# Estimates from a network trained on simulations for real and hypothetical materials (not calculations)

Q: What does ML-r2SCAN+rVV10 give for monoclinic Cs₃NaPa₂Te₆ (C2/m)?
A: The electron effective mass m* is 17.5 mₑ.

Q: What does ML-r2SCAN give for a (130)-oriented orthorhombic MgSc₂O₄ surface (Cmcm) (from the bulk band edges)?
A: The VBM depth below vacuum is 5.38 eV.

Q: What does ML-r2SCAN+rVV10 give for Tl(0001) on ZrSi(210) (FeB structure) (remark: this method failed a lab check)?
A: The interface separation energy is 1.27 J/m².

Task: estimate the ML-r2SCAN+U result for tetragonal RhNbO₄ (P4₃).
Answer: high-frequency dielectric constant 8.3

Task: estimate the ML-HSE06 with spin–orbit coupling result for the Al₀.₆₂₅Ga₀.₃₇₅N/In₀.₁₂₅Al₀.₈₇₅N interface, pseudomorphic on GaN(0001) (remark: this method failed a lab check).
Answer: conduction band offset (In₀.₁₂₅Al₀.₈₇₅N relative to Al₀.₆₂₅Ga₀.₃₇₅N) -0.13 eV

Q: What does ML-r2SCAN give for tetragonal Sr₅Zn₄Al₄ (I4/m)?
A: The bulk modulus B0 is 36.0 GPa.

Task: estimate the ML-r2SCAN+rVV10 result for the 1L-GaS/Al(111) interface.
Answer: Wad (unrelaxed) 0.30 J/m²

Q: What does ML-r2SCAN give for monoclinic Ta₂CrSi₆ (Cm)?
A: The formation energy per atom is -0.27 eV/atom.

Q: What does ML-r2SCAN, quasi-harmonic to first order give for cubic FeAl₇ (Fm3̄m)?
A: The mean linear thermal expansion coefficient at 300 K from r2SCAN is 16.3 ppm/°C.

Task: estimate the ML-r2SCAN result for amorphous 77.3MgO·22.7Ta₂O₅ (remark: a learned potential made the glass).
Answer: dielectric constant κ (static) 14.5

Q: What does ML-r2SCAN give for amorphous 67.6La₂O₃·17.6Y₂O₃·14.8BaO (remark: a learned potential made the glass)?
A: The dielectric constant κ (static) is 23.7.

Q: What does ML-r2SCAN give for monoclinic Ca₂InMoO₆ (C2/m) (at 300 K)?
A: The lattice thermal conductivity without isotope scattering is 5.2 W m⁻¹ K⁻¹.

Q: What does ML-r2SCAN give for BeMoPb26S30 (P21) (remark: without LO-TO splitting)?
A: The maximum zone-center phonon frequency (no LO-TO splitting) is 450 cm-1.

Task: estimate the ML-HSE06 result for a (101̄1)-oriented rhombohedral Sr₆LuRh(LaO₃)₆ surface (R3̄) (from the bulk band edges).
Answer: VBM depth below vacuum 4.66 eV

Task: estimate the ML-r2SCAN+rVV10 result for Ag in dilute solid solution in rhombohedral Bi (R3̄m).
Answer: solution energy referenced to the solute's elemental chemical potential 1.09 eV

Q: What does ML-r2SCAN with HSE06 band edges give for a F-on-O substitution (FO) in monoclinic TeSeO₄ (Cc) (in the growth that favours it most) (remark: further charges may be stable)?
A: The formation energy ΔEf with the Fermi level at the center of the bandgap is 0.76 eV.